Estimates for ideal, clean interfaces

1. film of SiO$_2$(001) [I$\bar{4}$2d] on SrY$_2$O$_4$(001) [Pnma]: ML-estimated r2SCAN+rVV10 work of separation per unit area 2.1 J/m²
2. film of SrTl(111) [Pm$\bar{3}$m] on Nb$_2$O$_5$(100) [C2/c]: ML-estimated r2SCAN+rVV10 (remark: this method failed a lab check: work of separation) work of separation per unit area 1.6 J/m²
3. film of Zr$_3$Si(100) [P4$_2$/n] on Na$_2$PtO$_2$(011) [Immm]: ML-estimated r2SCAN+rVV10 (remark: this method failed a lab check: work of separation) work of separation per unit area 1.5 J/m²
4. film of ZrN(100) [Fm$\bar{3}$m] on TaSi$_2$(10$\bar{1}$0) [P6$_4$22]: ML-estimated r2SCAN+rVV10 work of separation per unit area 2.7 J/m²
5. film of YSi(111) [Cmcm] on TiC(100) [Fm$\bar{3}$m]: ML-estimated r2SCAN+rVV10 work of separation per unit area 1.8 J/m²
6. Im-3m Li(100) on P63/mmc Re(10-10): ML-estimated r2SCAN+rVV10 work of separation per unit area 2.7 J/m²
7. film of YGa$_2$(0001) [P6/mmm] on GeS(001) [Pnma]: ML-estimated r2SCAN+rVV10 (remark: this method failed a lab check: work of separation) work of separation per unit area 2.5 J/m²
8. film of LaMg$_2$(100) [Fd$\bar{3}$m] on Tm(0001) [P6$_3$/mmc]: ML-estimated r2SCAN+rVV10 work of separation per unit area 2.1 J/m²
9. film of CuAlO$_2$(01$\bar{1}$2) [R$\bar{3}$m] on SrSnO$_3$(010) [Pnma]: ML-estimated r2SCAN+rVV10 work of separation per unit area 2 J/m²
10. film of GdAlO$_3$(001) [Pnma] on Rb$_3$AuO(110) [Pm$\bar{3}$m]: ML-estimated r2SCAN+rVV10 work of separation per unit area 0.6 J/m²
11. film of CuAu(101) [P4/mmm] on YNi$_2$(111) [Fd$\bar{3}$m]: ML-estimated r2SCAN+rVV10 work of separation per unit area 3.4 J/m²
12. tetragonal Ti5Te4(100) on tetragonal Cu2ZnGeS4(110): ML-estimated r2SCAN+rVV10 (remark: this method failed a lab check: work of separation) work of separation per unit area 0.6 J/m²
13. film of SnO(001) [P4/nmm] on ZnGeN$_2$(010) [Pna2$_1$]: ML-estimated r2SCAN+rVV10 work of separation per unit area 0.9 J/m²
14. film of Zr$_2$Ni(101) [I4/mcm] on Sr$_2$Ru$_3$O$_{10}$(100) [C2/m]: ML-estimated r2SCAN+rVV10 work of separation per unit area 4.5 J/m²
15. Au(111)/MgF$_2$(101) (rutile structure): ML-estimated r2SCAN+rVV10 (remark: this method failed a lab check: a work of adhesion's change between two substrates) interface separation energy 0.5 J/m²
16. film of MgB$_2$(10$\bar{1}$1) [P6/mmm] on SnSe(010) [Cmcm]: ML-estimated r2SCAN+rVV10 (remark: this method failed a lab check: work of separation) work of separation per unit area 1 J/m²